Machine-learning estimates, not calculations

{"compound": "Fd-3m YRh2(110) on Pnma TiSi(001)", "method": "ML-r2SCAN+rVV10", "W_sep [J/m2]": 3.71}
{"compound": "Ce(111) on TiO2(110) (rutile structure)", "method": "ML-r2SCAN+rVV10", "remark": "this method failed a lab check: a work of adhesion's change between two substrates", "W_sep [J/m2]": 2.78}
{"compound": "GeTe (110) (Fm-3m) covered by TiNiSn (110) (F-43m)", "method": "ML-r2SCAN+rVV10", "W_sep [J/m2]": 2.2}
{"compound": "BaNiF6 (11-20) (R-3m) covered by SrZnO2 (001) (Pnma)", "method": "ML-r2SCAN+rVV10", "W_sep [J/m2]": 1.57}
{"compound": "NbSe2 (0001) (P63/mmc) covered by SrSn2As2 (0001) (R-3m)", "method": "ML-r2SCAN+rVV10", "W_sep [J/m2]": 0.45}
{"compound": "ZnSiAs2 (100) (I-42d) covered by ScRh3 (110) (Pm-3m)", "method": "ML-r2SCAN+rVV10", "remark": "this method failed a lab check: work of separation", "W_sep [J/m2]": 2.87}
{"compound": "RbErS2 (0001) (R-3m) covered by MgTe2O5 (010) (Pbcn)", "method": "ML-r2SCAN+rVV10", "W_sep [J/m2]": 0.37}
{"compound": "P63/mcm Hf5Si3(0001) on P-6m2 WN(0001)", "method": "ML-r2SCAN+rVV10", "W_sep [J/m2]": 5.72}
{"compound": "CoPt (101) (P4/mmm) covered by Cr3Si (110) (Pm-3n)", "method": "ML-r2SCAN+rVV10", "W_sep [J/m2]": 4.55}
{"compound": "KF (100) (Fm-3m) covered by NbN (10-10) (P-6m2)", "method": "ML-r2SCAN+rVV10", "remark": "this method failed a lab check: work of separation", "W_sep [J/m2]": 0.43}
{"compound": "PrMg2 (111) (Fd-3m) covered by Co2Al9 (101) (P21/c)", "method": "ML-r2SCAN+rVV10", "W_sep [J/m2]": 2.69}
{"compound": "I41/amd WB(001) on Pnma NiSi(111)", "method": "ML-r2SCAN+rVV10", "W_sep [J/m2]": 3.63}
{"compound": "CdF2 (111) (Fm-3m) covered by CaWO4 (112) (I41/a)", "method": "ML-r2SCAN+rVV10", "W_sep [J/m2]": 1.12}
{"compound": "TiRe (111) (Pm-3m) covered by TaTe2 (20-1) (C2/m)", "method": "ML-r2SCAN+rVV10", "W_sep [J/m2]": 2.1}
{"compound": "Cs2TeCl6 (111) (Fm-3m) covered by Nb3Sn (111) (Pm-3n)", "method": "ML-r2SCAN+rVV10", "remark": "this method failed a lab check: work of separation", "W_sep [J/m2]": 1.43}
{"compound": "Pa-3 RuS2(100) on Pca21 CoAsS(100)", "method": "ML-r2SCAN+rVV10", "W_sep [J/m2]": 2}